# Values estimated by a neural network for known or invented materials

Calculations on Li2Er2Se3O14 [Pbcn, no. 60] with ML-HSE (remark: without LO-TO splitting) yield a top optical phonon of 1018 cm⁻¹.
Calculations on Mg2ZnSnO5 [Cmc2_1, no. 36] with ML-r²SCAN (remark: without LO-TO splitting) yield a top optical phonon of 673 cm⁻¹.
Calculations on Ca3La3(AlO3)5 [P63mc] with ML-r²SCAN (remark: without LO-TO splitting) yield a top optical phonon of 881 cm⁻¹.
Calculations on Tm2S2O [P21/c] with ML-r²SCAN (remark: without LO-TO splitting) yield a top optical phonon of 544 cm⁻¹.
With ML-r²SCAN, we obtain for Ac2SiO5 [Pnma, no. 62] (remark: without LO-TO splitting) a top optical phonon of 955 cm⁻¹.
Calculations on NbAl3Sb2O12 [C2/c] with ML-r²SCAN (remark: without LO-TO splitting) yield a top optical phonon of 879 cm⁻¹.
With ML-r2SCANh, we obtain for PbZr2O6 [Pbcn, no. 60] (remark: without LO-TO splitting) a top optical phonon of 745 cm⁻¹.
Calculations on Li12U3PaMn8S24 [C2/m, no. 12] with ML-HSE (remark: without LO-TO splitting) yield a top optical phonon of 384 cm⁻¹.
Calculations on PdSnSe4 [C2/m, no. 12] with ML-r2SCAN+rVV10 (remark: without LO-TO splitting) yield a top optical phonon of 247 cm⁻¹.
Calculations on Na2Tb3Y3Si2O14 [P6_3, no. 173] with ML-r²SCAN (remark: without LO-TO splitting) yield a top optical phonon of 983 cm⁻¹.
With ML-r²SCAN, we obtain for MgH4C4O6 [C2/c, no. 15] (remark: without LO-TO splitting) a top optical phonon of 3326 cm⁻¹.
With ML-r2SCAN+rVV10, we obtain for Na2Mg2RuH8 [Pbam] (remark: without LO-TO splitting) a top optical phonon of 1979 cm⁻¹.